Rough figures, taken from calculations and perturbed at random.

Checked the approximate r2SCAN pair binding energy (positive means attraction) for $\mathrm{C_{Ga}}^{••}$ + $\mathrm{C_{N}}^{•}$ ⇌ ($\mathrm{C_{Ga}}$–$\mathrm{C_{N}}$)$^{•••}$ for a complex of C incorporated on the Ga sublattice and C incorporated on the N sublattice in wurtzite GaN (remark: the host may rearrange around C_Ga–C_N(+3)) and got 1.6 eV.
The approximate PBE0 result for the pair binding energy (positive means attraction) for $\mathrm{Hf_{Zr}}^{×}$ + $\mathrm{Ta_{Zr}}^{•}$ ⇌ ($\mathrm{Hf_{Zr}}$–$\mathrm{Ta_{Zr}}$)$^{•}$ of Hf on Zr's site next to Ta on Zr's site in monoclinic ZrO2 (P21/c) is -0.26 eV.
When a complex of Fe incorporated on the Ga sublattice and a vacant N site in wurtzite GaN (P6$_3$mc, #186) is treated with approximate HSE06, the pair binding energy (positive means attraction) for $\mathrm{Fe_{Ga}}$′ + $\mathrm{Va_{N}}^{×}$ ⇌ ($\mathrm{Fe_{Ga}}$–$\mathrm{Va_{N}}$)′ is about 1.7 eV.
Within approximate PBE0, the pair binding energy (positive means attraction) for $\mathrm{Ga_{Hf}}$′′′ + $\mathrm{Y_{Zr}}$′ ⇌ ($\mathrm{Ga_{Hf}}$–$\mathrm{Y_{Zr}}$)′′′′ for a complex of Ga incorporated on the Hf sublattice and Y incorporated on the Zr sublattice in ZrHfO$_4$ (Pc, #7, ordered alloy structure) (remark: Ga_Hf–Y_Zr(-4) can rearrange into a lower defect; some electrons of Ga_Hf–Y_Zr(-4) may be the host's own; the host may rearrange around Ga_Hf–Y_Zr(-4); some electrons of Ga_Hf(-3) may be the host's own; the host may rearrange around Ga_Hf(-3)) comes to -0.4 eV.
In approximate r2SCAN, the pair binding energy (positive means attraction) for $\mathrm{Al_{Ga}}^{×}$ + $\mathrm{Ti_{Ga}}^{•}$ ⇌ ($\mathrm{Al_{Ga}}$–$\mathrm{Ti_{Ga}}$)$^{•}$ associated with a complex of Al incorporated on the Ga sublattice and Ti incorporated on the Ga sublattice in monoclinic Ga$_2$O$_3$ is about -0.1 eV.
If you need the pair binding energy (positive means attraction) for $\mathrm{C_{O}}^{••••}$ + $\mathrm{Ta_{Zr}}^{•}$ ⇌ ($\mathrm{C_{O}}$–$\mathrm{Ta_{Zr}}$)$^{•••••}$ for a complex of C incorporated on the O sublattice and Ta incorporated on the Zr sublattice in m-ZrO$_2$ (remark: the host may rearrange around C_O(+4)), approximate HSE06 gives about -0.06 eV.
For a complex of C incorporated on the Ga sublattice and O incorporated on the N sublattice in wurtzite GaN (P6$_3$mc, #186), the pair binding energy (positive means attraction) for $\mathrm{C_{Ga}}^{•}$ + $\mathrm{O_{N}}^{•}$ ⇌ ($\mathrm{C_{Ga}}$–$\mathrm{O_{N}}$)$^{••}$ expected from approximate HSE06 is about 0.85 eV.
Modelling a complex of substitutional C and the O interstitial in diamond cubic Si with approximate HSE06, one finds that the pair binding energy (positive means attraction) for $\mathrm{C_{Si}}^{×}$ + $\mathrm{O_{i}}^{×}$ ⇌ ($\mathrm{C_{Si}}$–$\mathrm{O_{i}}$)$^{×}$ is about 0.44 eV.
Note that the approximate HSE06 pair binding energy (positive means attraction) for Fermi energy at mid-gap for a complex of substitutional Au and substitutional Sn in diamond cubic Si (Fd$\bar{3}$m, #227) is -0.11 eV.
Checked the approximate r2SCAN pair binding energy (positive means attraction) for $\mathrm{Ge_{Si}}^{×}$ + $\mathrm{Na_{i}}^{•}$ ⇌ ($\mathrm{Ge_{Si}}$–$\mathrm{Na_{i}}$)$^{•}$ for a complex of Ge incorporated on the Si sublattice and the Na interstitial in α-quartz SiO$_2$ and got 0.2 eV.
